Values estimated by a neural network (not simulated directly).

When amorphous As–Sb–Te–Se (45 at.% As, 14 at.% Sb, 8 at.% Te and 33 at.% Se) is calculated with an ML model of a learned potential, the specific mass is 4.78 g cm⁻³.
We ran an ML model of a learned potential on amorphous S55Y45 oxynitride with 6% N and found that its specific mass is 3.93 g cm⁻³.
We ran an ML model of a learned potential on amorphous Ga–Si–Se–S (16 at.% Ga, 6 at.% Si, 22 at.% Se and 56 at.% S) and found that its specific mass is 2.89 g cm⁻³.
When amorphous Ga–Si–As–S (11 at.% Ga, 14 at.% Si, 28 at.% As and 47 at.% S) is calculated with an ML model of a learned potential, the specific mass is 2.91 g cm⁻³.